Calculated results with some random noise added

approximate HSE run on germanium(IV) oxide (GeO2) in #136, v_O-mediated Cl_O diffusion, rutile, 1+ charge state finished: three-dimensional migration energy = 4.67 eV